{"formula": "a-Y₃₀.₈La₄Hf₂.₄Al₂.₄O₆₀.₅", "xc": "ML-r2SCAN with HSE06's shift", "remark": "a learned potential made the glass; this method failed a lab check", "predicted Tauc gap energy ET [eV]": 5.3}